{"compound": "LaYTiO5", "space_group": "P2_1/m", "system": "native O interstitial (O_i), in the growth that favours it most", "method": "ML-r²SCAN+rVV10 with HSE06 band edges", "remark": "further charges may be stable", "formation energy at the VBM for charge state -1 [eV]": 4.12}
{"compound": "chalcopyrite GaAlN2", "system": "Mg substituting for Ga (MgGa), in the growth that favours it most", "method": "ML-r²SCAN with HSE06 band edges", "remark": "further charges may be stable", "formation energy at the VBM for charge state -1 [eV]": 2.96}
{"compound": "Ba3Ga3SbSi2O14", "space_group": "P321", "system": "Sb-site vacancy (VSb), in the growth that favours it most", "method": "ML-r²SCAN with HSE06 band edges", "remark": "further charges may be stable", "formation energy at the VBM for charge state -1 [eV]": 9.59}
{"compound": "Ca2ZrTiGe2O10", "space_group": "P-1", "system": "C substituting for O (CO), in the growth that favours it most", "method": "ML-r²SCAN with HSE06 band edges", "remark": "further charges may be stable", "formation energy at the VBM for charge state -1 [eV]": 8.14}
{"compound": "MgZnTe2", "space_group": "R3m", "system": "Te-site vacancy (VTe), in the growth that favours it most", "method": "ML-r²SCAN+rVV10 with HSE06 band edges", "remark": "further charges may be stable", "formation energy at the VBM for charge state -1 [eV]": 4.36}
{"compound": "Y12GeB6O29", "space_group": "P1", "system": "Ge-on-Y antisite defect (GeY), in the growth that favours it most", "method": "ML-r²SCAN with HSE06 band edges", "remark": "further charges may be stable", "formation energy at the VBM for charge state -1 [eV]": 4.70}
{"compound": "FeSe2", "space_group": "Pnnm", "system": "H at an interstitial site (H_i), in the growth that favours it most", "method": "ML-r²SCAN with HSE06 band edges", "remark": "further charges may be stable", "formation energy at the VBM for charge state -1 [eV]": 3.47}
{"compound": "Mg2HgCdS4", "space_group": "I-42m", "system": "Li substituting for Hg (LiHg), in the growth that favours it most", "method": "ML-r²SCAN with HSE06 band edges", "remark": "further charges may be stable", "formation energy at the VBM for charge state -1 [eV]": 1.70}
{"compound": "Ga2SiSe", "space_group": "I-42d", "system": "Se-on-Ga antisite defect (SeGa), in the growth that favours it most", "method": "ML-r²SCAN with HSE06 band edges", "remark": "further charges may be stable", "formation energy at the VBM for charge state -1 [eV]": 3.17}
{"compound": "Cu3NbTe4", "space_group": "P-43m", "system": "Mo on Nb's site, in the growth that favours it most", "method": "ML-r²SCAN+rVV10 with HSE06 band edges", "remark": "further charges may be stable", "formation energy at the VBM for charge state -1 [eV]": 1.79}
{"compound": "La6WO12", "space_group": "R-3", "system": "Mg substituting for La (MgLa), in the growth that favours it most", "method": "ML-r²SCAN with HSE06 band edges", "remark": "further charges may be stable", "formation energy at the VBM for charge state -1 [eV]": 3.47}
{"compound": "Pb5ZrTi4O15", "space_group": "Cmm2", "system": "F substituting for O (FO), in the growth that favours it most", "method": "ML-r²SCAN with HSE06 band edges", "remark": "further charges may be stable", "formation energy at the VBM for charge state -1 [eV]": 4.93}